Sr₄ScAg₄As₃Se₂S₁₀ [P1], temperature: 300 K by ML-DFT (r2SCAN) -> isotopically pure lattice thermal conductivity 0.4 W m⁻¹ K⁻¹
Cs3LuI6 [C2], (13-1) surface, from the bulk band edges by ML-hybrid DFT (HSE06) -> ionization potential 6.2 eV
Ta6Ir2Pt5Sn7 [P-3] by ML-DFT (r2SCAN) -> E_form -0.5 eV atom⁻¹
Mo2SeS3 [P-6m2] by ML-r2SCAN+rVV10 -> direction-averaged coefficient of linear thermal expansion (CLTE) at 300 K 7 ×10⁻⁶ K⁻¹
amorphous P64S25Te11 by ML-r2SCAN+rVV10 (remark: a learned potential made the glass) -> per-atom formation energy 0.0 eV atom⁻¹
melt-quenched amorphous Si₀.₅₇Sc₀.₃₈Al₀.₀₅O₁.₇₈ by ML-hybrid DFT (HSE06) (remark: a learned potential made the glass) -> predicted band gap Eg including band-tail states 5.6 eV
LaZnInAg₆P₂Au [Cm] by ML-DFT (r2SCAN) -> bulk elastic modulus 88 GPa
InP/Cd₀.₅₆₂₅Mg₀.₄₃₇₅S₀.₆₈₇₅Te₀.₃₁₂₅ heterostructure, pseudomorphic on InAs₀.₅₆₂₅P₀.₄₃₇₅(110) by ML-HSE06 + spin-orbit coupling (remark: this method failed a lab check) -> ΔEc (Cd₀.₅₆₂₅Mg₀.₄₃₇₅S₀.₆₈₇₅Te₀.₃₁₂₅ relative to InP) 0.4 eV
Ca₂Pd₄Ge₃P [P4̄m2] by ML-DFT (r2SCAN) -> bulk elastic modulus 103 GPa
Y3ScTi2Cu3 [P2/m] by ML-DFT (r2SCAN) -> bare plasma frequency ωpl 1.9 eV
IrSn on Ge(110) by ML-r2SCAN with HSE06 band edges (remark: this method failed a lab check) -> n-type barrier height 0.7 eV
bilayer Sr3Fe2O5Br2 by ML-r2SCAN+rVV10 (remark: this method failed a lab check) -> energy per unit area required to separate the layers 0.32 J/m^2
RuSiO₆ [C2] by ML-DFT (r2SCAN) -> static dielectric constant κ 5.5
(112̄2) LiMgNb₃O₆ surface [P6₃22], from the bulk band edges by ML-DFT (r2SCAN) -> ionization potential 4.1 eV
Ag₂Ga₂Te₃Se [C2], substitutional Mg on the Ga site by ML-r2SCAN+rVV10 with HSE06 band edges (remark: further charges may be stable) -> charge-state transition level (0/-1) referenced to the VBM 0.0 eV
Nb₂CrGeF₁₄ [Cc] by ML-r2SCAN+U+rVV10 -> E_form -3.1 eV atom⁻¹
LaNbO₄ [C2/c] by ML-r2SCAN, quasi-harmonic to first order -> mean linear thermal expansion coefficient at 300 K from r2SCAN 12 ×10⁻⁶ K⁻¹
La₂BiO₂ (101)/SrP (101̄0) Schottky contact by ML-r2SCAN+rVV10 with HSE06 band edges (remark: this method failed a lab check) -> n-type barrier height 0.5 eV
Mo18S19 [Cm] by ML-DFT (r2SCAN) -> E_form -0.7 eV atom⁻¹
Y₂TaMn₄SbO₁₂ [P4/mmm] by ML-r2SCAN+U -> predicted energy band gap 1.4 eV
Rh, dilute P impurity by ML-DFT (r2SCAN) -> E_sol relative to the pure solute element -0.6 eV
(411) Y₁₂Fe₆Al surface [Im3̄] by ML-RPBE -> surface energy per unit area 1.0 J/m^2
melt-quenched amorphous S₀.₇₄As₀.₁₈Ge₀.₀₄Sb₀.₀₄ by ML-r2SCAN+rVV10 (remark: a learned potential made the glass) -> ρ 2.8 g/cm3
BaCa₂SrSi₂O₈ [P3̄] by ML-DFT (r2SCAN) -> static dielectric constant κ 13